1. Ca$_{3}$B$_{2}$N$_{4}$ (space group R$\bar{3}$m, #166), antisite N on the B sublattice (N$_\text{B}$): ML-r2SCAN with HSE06 band edges (remark: further charges may be stable) charge-state transition level (0/-1) referenced to the VBM 3.00 eV
2. Y$_{2}$OS$_{2}$ (space group P2$_{1}$/c, #14), Y-site Mg (Mg$_\text{Y}$): ML-DD-RSH-CAM (remark: further charges may be stable) charge-state transition level (0/-1) referenced to the VBM 0.54 eV
3. ZnIn$_{2}$SnP$_{4}$ (space group I$\bar{4}$2m, #121), Sn-site Au (Au$_\text{Sn}$): ML-r2SCAN with HSE06 band edges (remark: further charges may be stable) charge-state transition level (0/-1) referenced to the VBM 0.58 eV
4. Ag$_{2}$CdSiSe$_{2}$S$_{2}$ (space group C2, #5), Cd-site Li (Li$_\text{Cd}$): ML-HSE06 hybrid DFT (remark: further charges may be stable) charge-state transition level (0/-1) referenced to the VBM 0.08 eV
5. BeGeP2 (space group I-42d), Mn on Be's site: ML-r2SCAN with HSE06 band edges (remark: further charges may be stable) charge-state transition level (0/-1) referenced to the VBM 1.72 eV
6. SrZn$_{2}$MoN$_{4}$ (space group I$\bar{4}$2m, #121), antisite N on the Sr sublattice (N$_\text{Sr}$): ML-DD-RSH-CAM (remark: further charges may be stable) charge-state transition level (0/-1) referenced to the VBM 1.60 eV
7. NaScS$_{2}$ (space group I$\bar{4}$2d, #122), antisite Sc on the S sublattice (Sc$_\text{S}$): ML-DD-RSH-CAM (remark: further charges may be stable) charge-state transition level (0/-1) referenced to the VBM 4.30 eV
8. ScMo$_{2}$O$_{6}$N (space group Pa$\bar{3}$, #205), Sc-site Cr (Cr$_\text{Sc}$): ML-DD-RSH-CAM (remark: further charges may be stable) charge-state transition level (0/-1) referenced to the VBM 4.62 eV
9. NaBeSi$_{5}$AgAs$_{4}$ (space group C2, #5), As interstitial (As$_\text{i}$): ML-HSE06 hybrid DFT (remark: further charges may be stable) charge-state transition level (0/-1) referenced to the VBM 0.58 eV
10. Sr2Si (space group Pnma), Sr vacancy: ML-r2SCAN with HSE06 band edges (remark: further charges may be stable) charge-state transition level (0/-1) referenced to the VBM 0.06 eV
11. CaTiTeO$_{6}$ (space group P312, #149), O-site F (F$_\text{O}$): ML-HSE06 hybrid DFT (remark: further charges may be stable) charge-state transition level (0/-1) referenced to the VBM 3.47 eV
12. RbScF$_{4}$ (space group Ima2, #46), F-site S (S$_\text{F}$): ML-HSE06 hybrid DFT (remark: further charges may be stable) charge-state transition level (0/-1) referenced to the VBM 4.62 eV
13. CaAs$_{2}$ (space group Pc, #7), As-site C (C$_\text{As}$): ML-DD-RSH-CAM (remark: further charges may be stable) charge-state transition level (0/-1) referenced to the VBM 0.38 eV
14. Cu$_{3}$GaSe$_{3}$ (space group Pnma, #62), Se-site P (P$_\text{Se}$): ML-r2SCAN with HSE06 band edges (remark: further charges may be stable) charge-state transition level (0/-1) referenced to the VBM 0.04 eV
15. Li4SrP2 (space group R-3m), Se on P's site: ML-HSE06 hybrid DFT (remark: further charges may be stable) charge-state transition level (0/-1) referenced to the VBM 1.97 eV
16. CuInW$_{2}$O$_{8}$ (space group C2/c, #15), In-site Fe (Fe$_\text{In}$): ML-DD-RSH-CAM (remark: further charges may be stable) charge-state transition level (0/-1) referenced to the VBM 1.16 eV
17. Sr$_{2}$Sc$_{2}$O$_{5}$ (space group Ima2, #46), Sc-site Mg (Mg$_\text{Sc}$): ML-r2SCAN with HSE06 band edges (remark: further charges may be stable) charge-state transition level (0/-1) referenced to the VBM 0.84 eV
18. Rb$_{4}$Th$_{2}$(P$_{2}$Se$_{6}$)$_{3}$ (space group P$\bar{1}$, #2), Se-site H (H$_\text{Se}$): ML-r2SCAN+rVV10 with HSE06 band edges (remark: further charges may be stable) charge-state transition level (0/-1) referenced to the VBM 1.12 eV
19. Li$_{2}$PoS$_{3}$ (space group P2$_{1}$/c, #14), antisite Li on the S sublattice (Li$_\text{S}$): ML-r2SCAN with HSE06 band edges (remark: further charges may be stable) charge-state transition level (0/-1) referenced to the VBM 1.34 eV
20. SrIn$_{2}$Se$_{4}$ (space group Fddd, #70), Se-site As (As$_\text{Se}$): ML-HSE06 hybrid DFT (remark: further charges may be stable) charge-state transition level (0/-1) referenced to the VBM 1.12 eV
21. Ba$_{6}$SrTh(LuO$_{3}$)$_{6}$ (space group R$\bar{3}$, #148), Th-site Ta (Ta$_\text{Th}$): ML-HSE06 hybrid DFT (remark: further charges may be stable) charge-state transition level (0/-1) referenced to the VBM 4.77 eV
22. LiAlPo$_{2}$ (space group I$\bar{4}$2d, #122), Li-site Ca (Ca$_\text{Li}$): ML-r2SCAN with HSE06 band edges (remark: further charges may be stable) charge-state transition level (0/-1) referenced to the VBM 2.05 eV
23. Ba3Ca3Si3SnS15 (space group P-4), S on Ca's site: ML-DD-RSH-CAM (remark: further charges may be stable) charge-state transition level (0/-1) referenced to the VBM 1.94 eV
24. VS(PS$_{4}$) (space group P4/n, #85), vanadium-site Cr (Cr$_\text{V}$): ML-r2SCAN+rVV10 with HSE06 band edges (remark: further charges may be stable) charge-state transition level (0/-1) referenced to the VBM 1.25 eV
25. BaIn$_{2}$O$_{4}$ (space group P2$_{1}$/c, #14), O-site N (N$_\text{O}$): ML-HSE06 hybrid DFT (remark: further charges may be stable) charge-state transition level (0/-1) referenced to the VBM 1.61 eV
26. InAlSb$_{2}$ (space group R3m, #160), Al-site Mg (Mg$_\text{Al}$): ML-r2SCAN+rVV10 with HSE06 band edges (remark: further charges may be stable) charge-state transition level (0/-1) referenced to the VBM 0.03 eV
27. Ba4Ge3O10 (space group I4/mmm), N on O's site: ML-r2SCAN with HSE06 band edges (remark: further charges may be stable) charge-state transition level (0/-1) referenced to the VBM 1.91 eV
28. Ge2B2O7 (space group C2/m), interstitial H: ML-r2SCAN with HSE06 band edges (remark: further charges may be stable) charge-state transition level (0/-1) referenced to the VBM 4.15 eV
29. ScBO$_{3}$ (space group R$\bar{3}$c, #167), B-site Be (Be$_\text{B}$): ML-DD-RSH-CAM (remark: further charges may be stable) charge-state transition level (0/-1) referenced to the VBM 2.35 eV
30. MgPt$_{3}$O$_{6}$ (space group Cmmm, #65), O vacancy (V$_\text{O}$): ML-HSE06 hybrid DFT (remark: further charges may be stable) charge-state transition level (0/-1) referenced to the VBM 0.48 eV
31. Sc$_{4}$O$_{7}$ (space group P2$_{1}$/c, #14), Sc vacancy (V$_\text{Sc}$): ML-r2SCAN with HSE06 band edges (remark: further charges may be stable) charge-state transition level (0/-1) referenced to the VBM 1.25 eV
32. InSi$_{4}$P (space group C2, #5), antisite P on the In sublattice (P$_\text{In}$): ML-DD-RSH-CAM (remark: further charges may be stable) charge-state transition level (0/-1) referenced to the VBM 1.15 eV